A machine-learned model estimated all of the following values to approximate the stated functional; they are not calculations or measurements. Some random noise has been added.

The surrogate HSE06 neutral-interstitial binding energy for a dopant-vacancy complex of composition SbV in Si (Fd-3m) with interstitial Na attached is 1.9 eV.
At the surrogate HSE06 level, the total neutral-cluster binding energy for the vacancy-dopant cluster Se2GaV in Ge is about 5.1 eV.
The surrogate HSE06 prediction for the binding energy (energy released when two neutral defects form a neutral pair) of a complex of interstitial W and an interstitial vanadium atom at nearest-neighbour separation in SiGe is 0.4 eV.
Applied to a complex of Pd substituting for Ge and W at an interstitial site at nearest-neighbour separation in SiGe, ordered as zinc blende (the real alloy is random) (remark: all defects neutral), surrogate HSE06 gives the pair binding energy as 1.66 eV.
The surrogate HSE06 prediction for the binding energy (neutral pair relative to its separate neutral parts, positive if bound) of Ag at an interstitial site paired with Nb on the Ge sublattice at nearest-neighbour distance in SiGe, ordered as zinc blende (the real alloy is random) is about 2.0 eV.
For reference, the surrogate HSE06 neutral-pair binding energy for the F_Si substitutional defect and substitutional B on the Ge site in adjacent positions in the SiGe, ordered as zinc blende (the real alloy is random) lattice is 1.4 eV.
Evaluating the pairwise binding energy for an interstitial Cu atom and one Mg atom in place of a host Ge atom side by side in SiGe, ordered as zinc blende (the real alloy is random) (remark: all defects neutral) with surrogate HSE06 gives about 2.10 eV.
